Estimated by a model fitted to DFT

1. Ir(001) in contact with NbC(001): ML-predicted r²SCAN+rVV10 (remark: this method has passed no lab check, and failed one on pairs that react) separation work 3.9 J/m^2